Surrogate-model predictions

| Crystal | Symmetry | System | Functional | Result |
|---|---|---|---|---|
| 4H-SiC | P63mc | interstitial C next to interstitial Fe | ML-HSE06 | binding energy (positive if they attract) (C_i(+1) + Fe_i(+1) → C_i–Fe_i(+2)) 1.07 eV |
| diamond cubic Si | Fd-3m, cubic | platinum–chlorine complex (Pt_Si–Cl_i) | ML-predicted HSE06 | binding energy (positive if they attract) (between neutral defects) 1.46 eV |
| α-Al2O3 | R-3c | Y on Al's site next to interstitial Li | surrogate HSE06 | binding energy (positive if they attract) (Y_Al(0) + Li_i(-1) → Y_Al–Li_i(-1)) 0.96 eV |
| diamond-cubic Ge | Fd-3m | Sn on Ge's site next to Zn on Ge's site | ML-estimated HSE06 | binding energy (positive if they attract) (Fermi level at the conduction band's bottom) -0.08 eV |
| hexagonal GaN | - | copper–lithium complex (Cu_Ga–Li_i) | ML-predicted HSE06 | binding energy (positive if they attract) (between neutral defects) 3.39 eV |
| zinc-blende SiGe | F-43m | C on Si's site next to Ca on Si's site, an ordered alloy | ML-HSE06 | binding energy (positive if they attract) (Fermi level at the valence band's top) 0.6 eV |
| α-quartz SiO2 | - | vacancy–fluorine complex (v_O–F_i) | ML-HSE06 | binding energy (positive if they attract) (Fermi level at the conduction band's bottom) 0.45 eV |
| cassiterite (SnO2) | - | magnesium–phosphorus complex (Mg_Sn–P_Sn) | estimated HSE06 | binding energy (positive if they attract) (Mg_Sn(0) + P_Sn(+1) → Mg_Sn–P_Sn(+1)) 0.97 eV |